Machine-learning estimates, not calculations

formula & theory & remark & work of separation [J/m2] \\
\hline
DyH$_2$ (111) [Fm-3m]/HoMg (110) [Pm-3m] interface & ML-r²SCAN+rVV10 & - & 1.45 \\
La$_2$BiO$_2$ (101) [I4/mmm]/SmSI (0001) [R-3m] interface & ML-r²SCAN+rVV10 & this method failed a lab check: work of separation & 0.64 \\
Fm-3m AcH2(111) on P63/mcm Y5Si3(0001) & ML-r²SCAN+rVV10 & - & 1.42 \\
Ti$_2$InN (0001) [P6$_3$/mmc]/Ni$_2$B (101) [I4/mcm] interface & ML-r²SCAN+rVV10 & - & 5.18 \\
Lu$_2$O$_3$ (110) [Ia-3]/SrMg$_2$As$_2$ (10-11) [P-3m1] interface & ML-r²SCAN+rVV10 & - & 1.36 \\
Ce (111) on a BaO-terminated BaZrO$_3$ (001) substrate & ML-r²SCAN+rVV10 & this method failed a lab check: a work of adhesion's change between two substrates & 1.19 \\
Sn (100) [I4$_1$/amd]/Au (110) [Fm-3m] interface & ML-r²SCAN+rVV10 & - & 1.86 \\
PaIr$_3$ (100) [Pm-3m]/V$_5$Si$_3$ (100) [I4/mcm] interface & ML-r²SCAN+rVV10 & - & 5.57 \\